Predictions of a model fitted to DFT for known or invented materials (not simulated directly).

With ML-r²SCAN, we obtain for Mg2Au6Rh (P3) a hyperbolic spectral bandwidth Δ(ħω) of 0.00 eV.
With ML-r²SCAN, we obtain for LaNi6Ge4 (P-6m2) a hyperbolic spectral bandwidth Δ(ħω) of 0.00 eV.
With ML-r2SCAN+rVV10, we obtain for La3Y5In2Sb10 (R-3m) a hyperbolic spectral bandwidth Δ(ħω) of 0.00 eV.
With ML-r²SCAN, we obtain for Zn5Co6Sn2Ru5Pt6 (P2/m) a hyperbolic spectral bandwidth Δ(ħω) of 0.00 eV.